Estimated by a model fitted to DFT

We ran ML-DFT-HSE06 on the complex formed by Mg substituting for Hf and Te substituting for O in monoclinic hafnium dioxide and found that its pairing energy for (Mg_{Hf}-Te_{O})^0 from Mg_{Hf}^2- + Te_{O}^2+ (energy released on pairing) is 2.59 eV.